aluminum scandium germanium oxynitride glass (Al₀.₆₄Sc₀.₂₃Ge₀.₁₃O₀.₆₂₆N₀.₆₂₆) / ML-DFT (r2SCAN) (remark: a learned potential made the glass) / dielectric constant κ (static) 12.6
amorphous Si85Mg15 at 2.244 g/cm³ / ML-r2SCAN+rVV10 (remark: a learned potential made the glass) / modulus of elasticity 102 GPa
RhSn₂ on AlAs(110) / ML-DFT (r2SCAN) / γ_int 0.95 J m-2
amorphous Sb33Zn9Te52Se6 / ML-r2SCAN with HSE06's shift (remark: a learned potential made the glass; this method failed a lab check) / predicted Tauc gap energy ET 0.77 eV
Zn(0001) in contact with YF₃(001) / ML-r2SCAN+rVV10 (remark: this method failed a lab check) / reversible work per unit area to separate the interface into two free surfaces 0.44 J m-2
orthorhombic Sc₂SeS₂ [Immm, No. 71], iron atom occupying a scandium lattice site (FeSc) / ML-r2SCAN with HSE06 band edges (remark: further charges may be stable) / trap level Et − Ev (+1/0) 0.14 eV
trigonal Na₂Sc₂Ag₉Sn₂ [P3̄m1, No. 164] / ML-r2SCAN+rVV10 / formation energy -0.16 eV/atom
junction between In₀.₆₂₅Al₀.₀₆₂₅Ga₀.₃₁₂₅As and In₀.₄₃₇₅Al₀.₅Ga₀.₀₆₂₅As₀.₇₅Sb₀.₂₅, (001) orientation, at the in-plane lattice constant of InAs / ML-HSE06 + spin-orbit coupling (remark: this method failed a lab check) / CBO (In₀.₄₃₇₅Al₀.₅Ga₀.₀₆₂₅As₀.₇₅Sb₀.₂₅ relative to In₀.₆₂₅Al₀.₀₆₂₅Ga₀.₃₁₂₅As) 0.58 eV
hexagonal MgAl₂Ni₄Ru [P6₃/m, No. 176] / ML-DFT (r2SCAN) / formation energy -0.34 eV/atom
As(011̄2)–ML α-In₂Se₃ (tetrahedral In down) interface / ML-r2SCAN+rVV10 with HSE06 band edges (remark: this method failed a lab check) / n-type Schottky barrier 0.53 eV
Ag(111)–ML BiOI interface / ML-r2SCAN+rVV10 with HSE06 band edges (remark: this method failed a lab check) / n-type Schottky barrier -0.57 eV
PbTiO3 [I4/m], interstitial H / ML-DD-RSH-CAM (remark: further charges may be stable) / trap level Et − Ev (0/-1) 3.90 eV